Surrogate-model predictions

| Compound | Symmetry | System | Theory | Remark | Result |
|---|---|---|---|---|---|
| monoclinic gallium sesquioxide | - | O-on-Ga antisite defect next to a Cu-on-Ga substitution | ML-HSE06 | shallow levels aren't counted | transition level below conduction band (0/-1) 1.74 eV |
| diamond cubic elemental silicon | Fd-3m | vanadium in an interstitial position next to As on a lattice site | ML-estimated HSE06 | shallow levels aren't counted | transition level below conduction band (+2/+1) 0.6 eV |
| α-gallium mononitride | - | Zn-on-Ga substitution next to a Mn-on-Ga substitution | ML-predicted HSE06 | shallow levels aren't counted | transition level below conduction band (+1/0) 2.34 eV |
| monoclinic zirconium(IV) oxide | P2_1/c | N-on-O substitution next to a Be-on-Zr substitution | estimated HSE06 | shallow levels aren't counted | transition level below conduction band (+3/+2) 3.64 eV |
| 4H-carborundum | P6_3mc | Ti-on-Si substitution next to a Ti-on-Si substitution | surrogate HSE06 | shallow levels aren't counted | transition level below conduction band (0/-1) 0.29 eV |
| alpha-quartz silicon(IV) oxide | - | H in an interstitial position next to a Ga-on-Si substitution | surrogate HSE06 | shallow levels aren't counted | transition level below conduction band (+1/0) 7.55 eV |
| zircon-type hafnium(IV) silicate | - | Zr-on-Hf substitution next to a P-on-Si substitution | ML-estimated HSE06 | shallow levels aren't counted | transition level below conduction band (-2/-3) 0.72 eV |
| m-hafnium(IV) oxide | - | Na-on-Hf substitution next to a La-on-Hf substitution | surrogate HSE06 | shallow levels aren't counted | transition level below conduction band (-1/-2) 4.52 eV |
| α-aluminum(III) oxide | R-3c | Zr-on-Al substitution next to a Ni-on-Al substitution | estimated HSE06 | shallow levels aren't counted | transition level below conduction band (-1/-2) 1.48 eV |
| wurtzite BeO | P63mc | Ge on Be's site next to a vacancy of O | surrogate HSE06 | shallow levels aren't counted | transition level below conduction band (-1/-2) 2.03 eV |
| cubic calcium difluoride | Fm-3m | H in an interstitial position next to an As-on-F substitution | estimated HSE06 | shallow levels aren't counted | transition level below conduction band (+5/+3) 7.58 eV |
| diamond (carbon) | - | F in an interstitial position next to the C self-interstitial | ML-estimated HSE06 | shallow levels aren't counted | transition level below conduction band (+1/0) 5.1 eV |
| cassiterite (tin(IV) oxide) | - | Zn-on-Sn substitution next to a B-on-Sn substitution | ML-HSE06 | shallow levels aren't counted | transition level below conduction band (+2/+1) 2.78 eV |
| cubic red copper oxide | Pn-3m | S-on-O substitution next to a Ca-on-Cu substitution | ML-predicted HSE06 | shallow levels aren't counted | transition level below conduction band (+1/-1) 0.25 eV |
| hexagonal La2O3 | P-3m1 | P on O's site next to interstitial N | ML-predicted HSE06 | shallow levels aren't counted | transition level below conduction band (0/-2) 1.95 eV |
| h-BN | P63/mmc | Zr on B's site next to interstitial Na | ML-estimated HSE06 | shallow levels aren't counted | transition level below conduction band (+2/+1) 3.14 eV |